Estimates, from a fitted model

For each compound: ML-estimated elastic constant C33 [gigapascals]; ML-estimated melting point [K]; ML-estimated volume modulus [GPa]; ML-estimated shear modulus [GPa]; ML-estimated Debye temperature [kelvin]
PrCoIr₅ | 402 1992 220 90 271
Cs₃Ga₂Cl₉ | 24.0 635 11 5.1 135
Cr₀.₉₂F₀.₀₈B₂ | 333 2322 220 170 939
Sr₃Si₄Br₃N₂Cl₁₃ | 34.5 639 21 10 200
CuP₃ | 140 1056 80 50 431
GdAl₄NiC₂ | 235 1797 130 90 520
Br₃GaO₉ | 45.5 563 26 18 262
Os₀.₄Ru₀.₆ | 722 2708 360 230 512
Be₂NaS₄ | 56 912 30 17 337
BaYb₂PdO₅ | 199 2154 130 57 334
Sr(HO)₂ | 35.5 1016 32 20 337
BaPtF₆ | 92 912 42 19 231
SrMgZn₂ | 65 861 38 21 258
S4VYb | 83 1370 55 22 254
GdPd₂B₂C | 272 1869 180 68 360
Nb2N0.94O0.06 | 434 2437 270 130 478
PtCu₂ | 264 1437 190 63 317
Co₂W | 444 1865 280 130 438
TeFeBiO₆ | 197 1349 140 61 393
AlP₀.₈N₀.₂ | 165 2022 100 53 543
SnHF | 40.7 389 23 11 200
YNi2Au2C | 235 1437 150 49 247